Estimates for ideal, clean interfaces

compound  method  remark  result
cubic NiAl (111) on an orthorhombic PdSi (101) substrate  ML-r²SCAN+rVV10  -  work of separation (WoS) 3.2 J m⁻²
hexagonal Ti2InN (0001) on an orthorhombic BaSi2O5 (100) substrate  ML-r²SCAN+rVV10  this method failed a lab check: work of separation  work of separation (WoS) 0.4 J m⁻²
C15 HfMo2 (100) on a cubic Si (100) substrate  ML-r²SCAN+rVV10  this method failed a lab check: work of separation  work of separation (WoS) 5.1 J m⁻²
cubic SrTl (110) on a spinel Mg2GeO4 (110) substrate  ML-r²SCAN+rVV10  this method failed a lab check: work of separation  work of separation (WoS) 2 J m⁻²
orthorhombic La3TaO7 (001) on a cubic Cu3TaS4 (110) substrate  ML-r²SCAN+rVV10  -  work of separation (WoS) 0.9 J m⁻²
monoclinic TiS3 (10-1) on a cubic RuSi (110) substrate  ML-r²SCAN+rVV10  -  work of separation (WoS) 1.4 J m⁻²
hexagonal WC (10-10) on a cubic BaMoO3 (100) substrate  ML-r²SCAN+rVV10  -  work of separation (WoS) 3.2 J m⁻²
hexagonal Zn (0001) on a rhombohedral Sr2NBr (10-14) substrate  ML-r²SCAN+rVV10  this method failed a lab check: work of separation  work of separation (WoS) 1 J m⁻²
Cmcm CaTi2O4(001) on Pmn21 Cu2ZnSiS4(110)  ML-r²SCAN+rVV10  this method failed a lab check: work of separation  work of separation (WoS) 1 J m⁻²
Fm-3m NbN(100) on Fm-3m LaMg3(110)  ML-r²SCAN+rVV10  -  work of separation (WoS) 2.1 J m⁻²
β′-TaRu (110) on a rhombohedral Sr2NI (11-20) substrate  ML-r²SCAN+rVV10  this method failed a lab check: work of separation  work of separation (WoS) 1.7 J m⁻²
trigonal Ag2BaS2 (0001) on a rhombohedral Bi2Te2Se (0001) substrate  ML-r²SCAN+rVV10  -  work of separation (WoS) 0.6 J m⁻²
orthorhombic Pd3Te2 (110) on an orthorhombic CuTe (001) substrate  ML-r²SCAN+rVV10  -  work of separation (WoS) 0.5 J m⁻²
cubic TbHg (110) on a cubic InSb (110) substrate  ML-r²SCAN+rVV10  this method failed a lab check: work of separation  work of separation (WoS) 1.5 J m⁻²
bcc Li (110) on an orthorhombic perovskite NaMgF3 (001) substrate  ML-r²SCAN+rVV10  this method failed a lab check: work of separation  work of separation (WoS) 0.7 J m⁻²
cubic TiNiSn (110) on a tetragonal RuIn3 (001) substrate  ML-r²SCAN+rVV10  -  work of separation (WoS) 2.3 J m⁻²
fluorite-type NiSi2 (110) on a bcc Li (110) substrate  ML-r²SCAN+rVV10  -  work of separation (WoS) 2 J m⁻²
tetragonal Ni3P (110) on a tetragonal Hf2Si (211) substrate  ML-r²SCAN+rVV10  -  work of separation (WoS) 3.6 J m⁻²
orthorhombic ZrSi (111) on a hexagonal TaSi2 (0001) substrate  ML-r²SCAN+rVV10  -  work of separation (WoS) 3.3 J m⁻²
Au(001) on BN(0001) (layered boron nitride structure)  ML-r²SCAN+rVV10  this method failed its lab check  interfacial cleavage energy 0.5 J m⁻²
cubic TbHg (110) on an orthorhombic W2C (010) substrate  ML-r²SCAN+rVV10  -  work of separation (WoS) 3.6 J m⁻²
Sr (001) in contact with MoSi2 (110)  ML-r²SCAN+rVV10  this method has passed no lab check, and failed one on pairs that react  interfacial cleavage energy 1.5 J m⁻²
tetragonal NbP (101) on a chalcopyrite CuInTe2 (103) substrate  ML-r²SCAN+rVV10  this method failed a lab check: work of separation  work of separation (WoS) 2 J m⁻²
hexagonal Ti2GaC (0001) on a monoclinic NbSb2 (001) substrate  ML-r²SCAN+rVV10  -  work of separation (WoS) 3.8 J m⁻²